Surrogate-model predictions

Fm-3m CaSe(100) on R-3m Ba2PCl(10-14) was studied in ML-estimated r2SCAN+rVV10, where its work of separation equals 0.5 J/m². Within ML-estimated r2SCAN+rVV10, P63/mmc Mg(10-11) on P42/mmc PtS(112) (remark: this method failed a lab check: work of separation) is found to have a work of separation of 2.66 J/m². P-3m1 ZrSe2(0001) on I-42d CuInS2(101) was studied in ML-estimated r2SCAN+rVV10, where its work of separation equals 0.25 J/m². Pnma Co2Si(001) on Immm Sr2PdO3(001) was studied in ML-estimated r2SCAN+rVV10 (remark: this method failed a lab check: work of separation), where its work of separation equals 1.57 J/m². P-3m1 ZrTe2(0001) on Fm-3m Ag(100) was studied in ML-estimated r2SCAN+rVV10, where its work of separation equals 0.94 J/m². the Fm-3m LiBr(110)/P-43m Cu3VSe4(110) interface was studied in ML-estimated r2SCAN+rVV10, where its work of separation equals 0.6 J/m². P63mc MoN(11-20) on I4/mmm HfH2(101) was studied in ML-estimated r2SCAN+rVV10, where its work of separation equals 3.47 J/m². Within ML-estimated r2SCAN+rVV10, P42/mnm MgF2(101) on P-3m1 BaMg2As2(10-11) is found to have a work of separation of 0.6 J/m². the Fm-3m ScSe(100)/Pm-3m TlCl(100) interface was studied in ML-estimated r2SCAN+rVV10 (remark: this method failed a lab check: work of separation), where its work of separation equals 0.34 J/m². Fm-3m DyH2(110) on Pmmn Ag3Sn(100) was studied in ML-estimated r2SCAN+rVV10, where its work of separation equals 1.42 J/m². Within ML-estimated r2SCAN+rVV10, the Cmc2_1 BaMgF4(010)/P6_3/mmc InGaO3(11-20) interface is found to have a work of separation of 0.75 J/m². Within ML-estimated r2SCAN+rVV10, the C2/m NbTe2(20-1)/Pnma Ni2Si(001) interface is found to have a work of separation of 1.28 J/m². Within ML-estimated r2SCAN+rVV10, the Fm-3m LaSb(100)/I4/mcm BaTe2(100) interface (remark: this method failed a lab check: work of separation) is found to have a work of separation of 0.65 J/m². Fm-3m Ir(100) on Fd-3m TiW(111) [bcc (111)] was studied in ML-estimated r2SCAN+rVV10, where its work of separation equals 6.47 J/m². Within ML-estimated r2SCAN+rVV10, the R-3m Ti8C5(0001)/P6_3/mmc Nb4AlC3(0001) interface is found to have a work of separation of 5.52 J/m². the Fm-3m Co2MnSi(111)/P6_3mc CdBr2(0001) interface was studied in ML-estimated r2SCAN+rVV10 (remark: this method failed a lab check: work of separation), where its work of separation equals 0.6 J/m².